Rough figures, taken from calculations and perturbed at random.

Modelling hafnium diffusing interstitially in ZnS (zinc(II) sulfide) (F-43m, zinc-blende, +2 charge state) with approximate DFT (r2SCAN), one finds that the migration barrier for 3D diffusion is about 1.14 eV.
[approximate hybrid DFT (HSE06)] The binding energy of the complex (energy cost of separating the pair) for H_i• + H_i• -> (H_i-H_i)•• for the hydrogen interstitial complexed with the hydrogen interstitial (H_i–H_i) in ordered Hf0.5Zr0.5O2 (Pc, atomically ordered alloy) is about 0.3 eV.
According to approximate r2SCAN with HSE06 band edges, the E_F − E_v at the interface for NiSi2 deposited on 3C-SiC(110) (remark: this method failed its lab check) equals about 0.85 eV.
With the approximate PBE0 functional, the binding energy of the complex (energy cost of separating the pair) for Al_Zr′ + Ca_Zr× -> (Al_Zr-Ca_Zr)′ for aluminum incorporated on the zirconium sublattice complexed with calcium incorporated on the zirconium sublattice (Al_Zr–Ca_Zr) in baddeleyite (zirconium oxide) (remark: the host may rearrange around Al_Zr–Ca_Zr(-1); the host may rearrange around Ca_Zr(0)) works out to 1.12 eV.
